Estimated by a model fitted to DFT

1. hexagonal KSnAs(10-10) covered by hexagonal Y₅Ge₃(10-10): ML-r2SCAN+rVV10 (remark: this method failed a lab check: work of separation) ideal work of separation 1.65 J m-2
2. orthorhombic PbZrO₃(001) covered by tetragonal Ba₂Nb₅O₉(001): ML-r2SCAN+rVV10 (remark: this method failed a lab check: work of separation) ideal work of separation 2.61 J m-2
3. monoclinic HfSe₃(001) covered by tetragonal SrTiN₂(001): ML-r2SCAN+rVV10 ideal work of separation 0.81 J m-2
4. rhombohedral RbSmS₂(11-20) covered by 1T-PtTe₂(0001): ML-r2SCAN+rVV10 (remark: this method failed a lab check: work of separation) ideal work of separation 0.39 J m-2
5. antifluorite Li₂O(111) covered by cubic NdB₆(111): ML-r2SCAN+rVV10 (remark: this method failed a lab check: work of separation) ideal work of separation 0.58 J m-2
6. P63/mmc Nb2AlC(0001) on Fmmm Rb2P3(001): ML-r2SCAN+rVV10 (remark: this method failed a lab check: work of separation) ideal work of separation 0.51 J m-2
7. tetragonal Mo₂B(001) covered by cubic LaPb₃(100): ML-r2SCAN+rVV10 ideal work of separation 2.48 J m-2
8. antifluorite Na₂Te(110) covered by η′-Cu₆Sn₅(100): ML-r2SCAN+rVV10 (remark: this method failed a lab check: work of separation) ideal work of separation 0.74 J m-2
9. WC-type ZrTe(11-20) covered by fcc Pt(111): ML-r2SCAN+rVV10 ideal work of separation 3.28 J m-2
10. orthorhombic NiSi(111) covered by D022 NbGa₃(101): ML-r2SCAN+rVV10 ideal work of separation 3.08 J m-2
11. monoclinic HfSe₃(001) covered by monoclinic ZnSiO₃(110): ML-r2SCAN+rVV10 ideal work of separation 0.26 J m-2
12. Pm-3m Pd3Sn(110) on Im-3m W(110): ML-r2SCAN+rVV10 ideal work of separation 4.54 J m-2
13. orthorhombic InGaN₂(100) [wurtzite (11-20)] covered by cubic ScPd₃(110): ML-r2SCAN+rVV10 (remark: this method failed a lab check: work of separation) ideal work of separation 2.29 J m-2
14. CsCl-type SmRh(110) covered by cubic YPt₃(111): ML-r2SCAN+rVV10 ideal work of separation 3.15 J m-2
15. monoclinic CuNbO₃(110) covered by tetragonal TeO₂(101): ML-r2SCAN+rVV10 ideal work of separation 0.66 J m-2
16. tetragonal TiAl(001) covered by hexagonal Ru₂B₃(10-12): ML-r2SCAN+rVV10 ideal work of separation 5.88 J m-2
17. Ti(0001) on KTaO3(110) (cubic perovskite structure): ML-r2SCAN+rVV10 (remark: this method failed a lab check: a work of adhesion's change between two substrates) ideal work of separation 2.38 J m-2
18. V(110)–KBr(001) interface: ML-r2SCAN+rVV10 (remark: this method failed a lab check: a work of adhesion's change between two substrates) ideal work of separation 0.49 J m-2
19. cubic GaAs(100) covered by orthorhombic ScSi(001): ML-r2SCAN+rVV10 (remark: this method failed a lab check: work of separation) ideal work of separation 1.48 J m-2
20. tetragonal CoPt(001) covered by cubic Fe(100): ML-r2SCAN+rVV10 ideal work of separation 4.24 J m-2
21. TiSi₂(021) (Cmcm) covered by cubic Mo₃Si(110): ML-r2SCAN+rVV10 ideal work of separation 4.59 J m-2
22. rhombohedral ZnPtF₆(01-12) covered by rhombohedral GaF₃(01-12): ML-r2SCAN+rVV10 ideal work of separation 1.44 J m-2
23. Fm-3m HoAs(100) on P42/nmc ZrO2(001): ML-r2SCAN+rVV10 (remark: this method failed a lab check: work of separation) ideal work of separation 0.95 J m-2
24. cubic PbTe(100) covered by cubic Fe₄N(111): ML-r2SCAN+rVV10 (remark: this method failed a lab check: work of separation) ideal work of separation 1.86 J m-2